Sr2SnSe2Te2 (Ama2, orthorhombic) by ML-r²SCAN+rVV10 → largest gap in the vibrational density of states (VDOS) 20 1/cm
Ba2NiMnSi4O12 (P-1, triclinic) by ML-r²SCAN+U → largest gap in the vibrational density of states (VDOS) 117 1/cm
Bi2PbO3(TeO3) (R3, rhombohedral) by ML-r²SCAN → largest gap in the vibrational density of states (VDOS) 67 1/cm
Ca3AuIrO6 (C2/c) by ML-r²SCAN → largest gap in the vibrational density of states (VDOS) 20 1/cm
Al2S2Se (Cc, monoclinic) by ML-r²SCAN+rVV10 → largest gap in the vibrational density of states (VDOS) 40 1/cm
NiPb2(PO4)2 (R-3, rhombohedral) by ML-r²SCAN+U → largest gap in the vibrational density of states (VDOS) 294 1/cm
Ba2YCoO5 (P2_1/c, monoclinic) by ML-r²SCAN+U → largest gap in the vibrational density of states (VDOS) 57 1/cm
Sn2O3 (Fdd2, orthorhombic) by ML-r²SCAN → largest gap in the vibrational density of states (VDOS) 23 1/cm